Machine-learning estimates (not calculations).

We ran ML-GGA-PBEsol on the (2-1-12) surface of Ag6CO2 (space group P-31m) and found that its surface energy is 0.68 J m⁻².
We ran ML-r2SCAN+rVV10 on a (114) slab of As<sub>2</sub>BaBe<sub>11</sub>P<sub>6</sub> (space group I-4m2) and found that its surface energy is 0.78 J m⁻².
When a (10-1) slab of Ag<sub>3</sub>GeP<sub>7</sub> (space group P2<sub>1</sub>/m) is calculated with ML-r²SCAN, the surface energy is 0.69 J m⁻².
When a (211) slab of AsBiPd (space group P2<sub>1</sub>3) is calculated with ML-r2SCAN+rVV10, the surface energy is 0.95 J m⁻².